Estimated by a model fitted to DFT

a hexagonal MgB$_2$(10$\bar{1}$1)/cubic TiC(100) junction was studied in ML-estimated r²SCAN+rVV10, where its work of separation equals 2.76 J/m².
Within ML-estimated r²SCAN+rVV10, an oP$_{10}$-CrB$_4$(001)/hexagonal Hf(0001) junction is found to have a work of separation of 4.65 J/m².
a bcc W(110)/cubic SrTe(100) junction was studied in ML-estimated r²SCAN+rVV10 (remark: this method failed a lab check: work of separation), where its work of separation equals 1.2 J/m².
Tl(0001) on top of V$_2$C(111) was studied in ML-estimated r²SCAN+rVV10 (remark: this method has passed no lab check, and failed one on pairs that react), where its work of separation equals 1.87 J/m².
a tetragonal Zr$_3$Te(110)/hexagonal YB$_2$(11$\bar{2}$0) junction was studied in ML-estimated r²SCAN+rVV10, where its work of separation equals 3.37 J/m².
a monoclinic Pd$_5$B$_2$(100)/tetragonal Ti$_5$Te$_4$(100) junction was studied in ML-estimated r²SCAN+rVV10, where its work of separation equals 1.58 J/m².
P6/mmm NbB2(10-11) on Cmcm YGe(010) was studied in ML-estimated r²SCAN+rVV10, where its work of separation equals 2.69 J/m².
Be(0001) on top of PtSi(210) was studied in ML-estimated r²SCAN+rVV10 (remark: this method has passed no lab check, and failed one on pairs that react), where its work of separation equals 2.15 J/m².
Pm-3m Cu3Au(100) on P63mc CdSe(10-10) was studied in ML-estimated r²SCAN+rVV10 (remark: this method failed a lab check: work of separation), where its work of separation equals 1.3 J/m².
Within ML-estimated r²SCAN+rVV10, an orthorhombic ScSi(010)/monoclinic TiS$_3$(10$\bar{1}$) junction (remark: this method failed a lab check: work of separation) is found to have a work of separation of 1.68 J/m².
a cubic ZrRu(100)/monoclinic CuAl(11$\bar{2}$) junction was studied in ML-estimated r²SCAN+rVV10, where its work of separation equals 4.19 J/m².
an orthorhombic BaPdS$_2$(010)/tetragonal MgF$_2$(101) junction was studied in ML-estimated r²SCAN+rVV10, where its work of separation equals 0.42 J/m².
Within ML-estimated r²SCAN+rVV10, a HfO$_2$(001) (Pbca)/cubic BeS(100) junction is found to have a work of separation of 1.59 J/m².
Ca(001) on top of B$_2$O$_3$(01$\bar{1}$1) was studied in ML-estimated r²SCAN+rVV10 (remark: this method failed a lab check: a work of adhesion's change between two substrates), where its work of separation equals 0.79 J/m².
Within ML-estimated r²SCAN+rVV10, Cmce Ga(100) on R-3m Bi3Se4(0001) is found to have a work of separation of 0.44 J/m².
Within ML-estimated r²SCAN+rVV10, Fd-3m LiZn(100) on P4/mmm Ba2Nb5O9(001) is found to have a work of separation of 1.69 J/m².
a tetragonal HfSiS(001)/chalcopyrite CuBS$_2$(110) junction was studied in ML-estimated r²SCAN+rVV10 (remark: this method failed a lab check: work of separation), where its work of separation equals 0.34 J/m².
Within ML-estimated r²SCAN+rVV10, an orthorhombic Fe$_3$C(010)/hexagonal TaS$_2$(0001) junction is found to have a work of separation of 2.3 J/m².
Within ML-estimated r²SCAN+rVV10, Ca(111) on top of β-gallia-type Al$_2$O$_3$(100) (remark: this method failed a lab check: a work of adhesion's change between two substrates) is found to have a work of separation of 0.45 J/m².
Within ML-estimated r²SCAN+rVV10, a β-Mo$_2$N(101)/C15 MgCu$_2$(100) junction is found to have a work of separation of 3.66 J/m².
Within ML-estimated r²SCAN+rVV10, a rock-salt KF(100)/orthorhombic ZnSiN$_2$(010) junction is found to have a work of separation of 0.79 J/m².
Within ML-estimated r²SCAN+rVV10, a monoclinic NbSb$_2$(20$\bar{1}$)/CsCl-type TbZn(110) junction is found to have a work of separation of 2.2 J/m².
Within ML-estimated r²SCAN+rVV10, a fcc Rh(111)/monoclinic V$_2$O$_5$(001) junction (remark: this method failed a lab check: work of separation) is found to have a work of separation of 1.06 J/m².
a B2 TiRe(111)/cubic Nb$_3$Sn(111) junction was studied in ML-estimated r²SCAN+rVV10, where its work of separation equals 6.29 J/m².
Within ML-estimated r²SCAN+rVV10, a monoclinic Nb$_6$C$_5$(110)/orthorhombic Cs$_2$Se$_3$(110) junction (remark: this method failed a lab check: work of separation) is found to have a work of separation of 2.34 J/m².
a rhombohedral KYS$_2$(10$\bar{1}$4)/cubic ZnSe$_2$(110) junction was studied in ML-estimated r²SCAN+rVV10, where its work of separation equals 0.6 J/m².
Within ML-estimated r²SCAN+rVV10, a tetragonal SrNb$_4$O$_6$(001)/monoclinic TiO(201) junction is found to have a work of separation of 1.93 J/m².
Within ML-estimated r²SCAN+rVV10, a bcc Ta(110)/hexagonal NbSi$_2$(0001) junction is found to have a work of separation of 5.15 J/m².
P63/mmc Er(10-10) on P4/nmm WO3(001) was studied in ML-estimated r²SCAN+rVV10 (remark: this method failed a lab check: work of separation), where its work of separation equals 4.23 J/m².
P42/mnm TaO2(101) on I4/mcm Ta2Si(112) was studied in ML-estimated r²SCAN+rVV10, where its work of separation equals 3.35 J/m².
Within ML-estimated r²SCAN+rVV10, Ir(001) on Ta2Si(101) (CuAl2 structure) (remark: this method has passed no lab check, and failed one on pairs that react) is found to have a work of separation of 5.81 J/m².
a hexagonal BeO(0001)A/trigonal SrSb$_2$O$_6$(11$\bar{2}$0) junction was studied in ML-estimated r²SCAN+rVV10, where its work of separation equals 2.5 J/m².